Machine-learning estimates, not calculations

compound & space group & system & theory & remark & result \\
\hline
monoclinic HfO2 & - & Be_i–La_Hf center & surrogate hybrid DFT (HSE06) & shallow levels aren't counted & transition level above valence band (+2/+1) 0.33 eV \\
wurtzite GaN & P6_3mc & Ga_i–Zr_Ga center & ML-hybrid DFT (HSE06) & shallow levels aren't counted & transition level above valence band (+1/0) 2.83 eV \\
Si2N2O & Cmc21 & Ba on Si's site next to O on N's site & estimated hybrid DFT (HSE06) & shallow levels aren't counted & transition level above valence band (-1/-3) 6.17 eV \\
α-quartz SiO2 & P3_221 & V_Si–Re_Si center & surrogate hybrid DFT (HSE06) & shallow levels aren't counted & transition level above valence band (-1/-2) 5.2 eV \\
beta-Ga2O3 & - & Cu_i–Be_Ga center & surrogate hybrid DFT (HSE06) & shallow levels aren't counted & transition level above valence band (+2/+1) 0.48 eV \\
hexagonal BN & - & Li_B–B_N center & surrogate hybrid DFT (HSE06) & shallow levels aren't counted & transition level above valence band (+3/+2) 0.54 eV \\
rutile GeO2 & P42/mnm & Hf on Ge's site next to Li on Ge's site & estimated hybrid DFT (HSE06) & shallow levels aren't counted & transition level above valence band (-1/-2) 1.5 eV \\
2H-AlN & - & C_i–Mg_Al center & ML-predicted hybrid DFT (HSE06) & shallow levels aren't counted & transition level above valence band (-2/-3) 4.49 eV \\
2H-WSe2 & - & Ge_W–F_Se center & surrogate hybrid DFT (HSE06) & shallow levels aren't counted & transition level above valence band (0/-1) 0.21 eV \\
4H-SiC & - & Sn_Si–Pd_Si center & ML-predicted hybrid DFT (HSE06) & shallow levels aren't counted & transition level above valence band (0/-1) 1.19 eV \\
InGaZnO4 & P2/m & I_O–As_O center, alloy with ordered site occupancy & estimated hybrid DFT (HSE06) & shallow levels aren't counted & transition level above valence band (+2/+1) 1.59 eV \\
diamond cubic Si & - & Li_i–Bi_Si center & estimated hybrid DFT (HSE06) & shallow levels aren't counted & transition level above valence band (+1/0) 0.94 eV \\